Estimates, from a fitted model

# ML-estimated band gap [electronvolts]; ML-estimated average atomic volume [Å³]; ML-estimated indentation hardness [gigapascals]; ML-estimated rigidity [GPa]
CaMg2InN3: 2.3 13.66 7.3 68
La2Sc2Te3Se3: 0.70 28.1 2.26 28.5
HfCl5 (Cmcm, No. 63): 4.6 28.2 0.98 7.1
Ag0.064Cu0.256Bi2Se3 (R-3m, No. 166): 0.65 27.8 1.15 16.5
BaTb2Zn0.16Mn1.84O7: 1.6 12.84 10.2 68
Cd3AgAsS6: 2.1 23.2 1.69 16.5
Ca5As8 (C2/m, No. 12): 1.3 24.7 3.86 33.7
CsYSe2: 3.2 32.1 1.67 23.2
NaLa(SiO3)2: 6.9 13.16 7.0 42.7
CsMgTlF6: 5.1 16.56 2.10 20.2
Ag2Fe0.95Cr0.05AsSe4: 1.0 24.0 1.45 13.6
Ba4IrO6: 0.9 17.22 5.9 37.3
SrZn2Si2O7: 5.5 13.22 6.3 37.3
Co2.83Ni0.17O4: 1.4 9.39 11.8 74
RbAs(SO4)2: 5.4 14.78 2.57 15.2
ClDyIrO4: 0.9 15.00 5.5 36.0
AlTl2InSe4: 1.6 27.2 1.20 15.1
GaTe6Bi3: 0.25 32.2 0.90 16.6
Cd0.98Al0.02O: 2.6 13.00 3.77 46.5
K2Sn(BiS3)2: 1.4 27.3 0.86 15.8
InGa3Se4: 1.8 25.4 1.44 17.4
MgSi2: 0.77 20.1 5.0 32.3
CuC2(SAs)2: 1.3 20.7 2.04 9.3
Zn3Bi4Sb2O14: 2.8 13.85 4.88 40.6
Zn0.05Cd0.95Se: 1.8 27.8 0.88 16.1
BaHoCuS3: 2.4 22.9 2.88 32.6
Cu2YNbO6 (Fm-3m, No. 225): 2.3 12.31 7.1 52
K7.8Li0.2Ce2I18O53: 2.6 16.61 1.94 14.0
Ba2FeI2Cl5: 2.5 30.5 1.06 10.1
LaTaCo2O6 (Pnma, No. 62): 2.3 11.70 8.3 71
Bi1.4Ga0.6Te2Se: 0.37 30.3 0.85 17.6
BaFe1.79S2.82O0.18: 0.31 22.3 2.11 20.3